{"formula": "Ti4Co3Zn9", "sg": "#38", "xc": "ML-DFT-r2SCAN", "shear elastic modulus [GPa]": 55}
{"formula": "Sr3La3Zn6Ir4Au2", "sg": "#164", "xc": "ML-DFT-r2SCAN", "shear elastic modulus [GPa]": 22.0}
{"formula": "NaMnPtPd", "sg": "#216", "xc": "ML-DFT-r2SCAN", "shear elastic modulus [GPa]": 39.6}
{"formula": "Ba2Sr4Sb2O11", "sg": "#15", "xc": "ML-DFT-r2SCAN", "shear elastic modulus [GPa]": 51}
{"formula": "Hf2Ni12P7", "sg": "P-6", "xc": "ML-DFT-r2SCAN", "shear elastic modulus [GPa]": 79}
{"formula": "CuPdSe2", "sg": "#53", "xc": "ML-DFT-r2SCAN", "shear elastic modulus [GPa]": 16.3}
{"formula": "Sr3Ga2Ti4O14", "sg": "#150", "xc": "ML-DFT-PBEsol", "shear elastic modulus [GPa]": 45.7}
{"formula": "KBa3Sr4Ir4In4O24", "sg": "P-42m", "xc": "ML-DFT-r2SCAN", "shear elastic modulus [GPa]": 77}
{"formula": "V6Ge2P", "sg": "#189", "xc": "ML-DFT-r2SCAN", "shear elastic modulus [GPa]": 89}
{"formula": "Zr3Nb2AlSn2", "sg": "#156", "xc": "ML-DFT-r2SCAN", "shear elastic modulus [GPa]": 58}
{"formula": "Sr5As2OSe", "sg": "#36", "xc": "ML-r2SCAN+rVV10", "shear elastic modulus [GPa]": 23.7}
{"formula": "K2ZrSiO5", "sg": "#14", "xc": "ML-DFT-r2SCAN", "shear elastic modulus [GPa]": 46.0}
{"formula": "In4As3S", "sg": "#121", "xc": "ML-r2SCAN+rVV10", "shear elastic modulus [GPa]": 11.4}
{"formula": "KBaTeF", "sg": "#129", "xc": "ML-r2SCAN+rVV10", "shear elastic modulus [GPa]": 15.3}
{"formula": "Ti3Zn7Si2", "sg": "#71", "xc": "ML-DFT-r2SCAN", "shear elastic modulus [GPa]": 74}
{"formula": "Fe4AsSO9", "sg": "#2", "xc": "ML-DFT-r2SCAN", "shear elastic modulus [GPa]": 34.1}
{"formula": "Sr6Ga5Ag4Au2", "sg": "Cmcm", "xc": "ML-DFT-r2SCAN", "shear elastic modulus [GPa]": 21.6}
{"formula": "Zn6NiAg2Ru", "sg": "#216", "xc": "ML-DFT-r2SCAN", "shear elastic modulus [GPa]": 45.2}
{"formula": "ScMgAg3", "sg": "Cmcm", "xc": "ML-DFT-r2SCAN", "shear elastic modulus [GPa]": 26.4}
{"formula": "BaSr2Sm2Am4Ti3O18", "sg": "#62", "xc": "ML-r2SCAN+U", "shear elastic modulus [GPa]": 71}
{"formula": "MnSn5Bi", "sg": "#123", "xc": "ML-DFT-r2SCAN", "shear elastic modulus [GPa]": 13.1}
{"formula": "Y3ScIn2", "sg": "Cmmm", "xc": "ML-DFT-r2SCAN", "shear elastic modulus [GPa]": 31.7}
{"formula": "SrIrZn2", "sg": "#63", "xc": "ML-DFT-r2SCAN", "shear elastic modulus [GPa]": 23.5}
{"formula": "CaPt3Al2", "sg": "#74", "xc": "ML-r2SCAN+rVV10", "shear elastic modulus [GPa]": 76}